Q: What does ML-r2SCAN+rVV10 give for NiAl (110)/TaN-terminated tungsten carbide-type TaN (10−11) (remark: this method failed a lab check)?
A: The work of separation is 2.8 J/m².

Task: estimate the ML-r2SCAN+rVV10 result for Ag (111)/MoC (10−10) (remark: this method failed a lab check).
Answer: work of separation 2.4 J/m²